| formula | functional | remark | ΔE_form [eV atom⁻¹] |
|---|---|---|---|
| glassy 68.6SiO2–16.3La2O3–15.1SrO (mol%) | ML-DFT (r2SCAN) | a learned potential made the glass | -3.23 |
| amorphous As7S93 | ML-r2SCAN+D3 | a learned potential made the glass | 0.00 |
| glassy 65.8Ga2O3–14.4Al2O3–19.8SrO (mol%) | ML-DFT (r2SCAN) | a learned potential made the glass | -2.48 |
| glassy 40.6Al2O3–49.6GeO2–9.8La2O3 (mol%) | ML-DFT (r2SCAN) | a learned potential made the glass | -2.86 |
| amorphous As25S75 | ML-r2SCAN+D3 | a learned potential made the glass | 0.00 |
| amorphous Sb62Mg38 oxynitride with 37% N | ML-DFT (r2SCAN) | a learned potential made the glass | -1.48 |
| glassy 47.7Al2O3–32.4Ta2O5–19.8SiO2 (mol%) | ML-DFT (r2SCAN) | a learned potential made the glass | -3.02 |
| amorphous As25Te45Se30 | ML-r2SCAN+D3 | a learned potential made the glass | 0.07 |
| amorphous Si48Sc40Mg12 oxide | ML-DFT (r2SCAN) | a learned potential made the glass | -3.21 |
| glassy Ta0.68Y0.17Al0.15O1.585N0.396 | ML-DFT (r2SCAN) | a learned potential made the glass | -2.63 |
| glassy 94Al2O3–6Ta2O5 (mol%) | ML-DFT (r2SCAN) | a learned potential made the glass | -3.09 |
| glassy Si0.67Mg0.33O0.924N0.497 | ML-DFT (r2SCAN) | a learned potential made the glass | -2.21 |
| glassy 74Al2O3–22Ta2O5–4Sc2O3 (mol%) | ML-DFT (r2SCAN) | a learned potential made the glass | -3.10 |
| glassy Ge37Si11S52 | ML-r2SCAN+D3 | a learned potential made the glass | -0.29 |
| glassy Si0.65Y0.29Al0.06O1.174N0.434 | ML-DFT (r2SCAN) | a learned potential made the glass | -2.63 |
| glassy Sb36Se64 | ML-r2SCAN+D3 | a learned potential made the glass | -0.16 |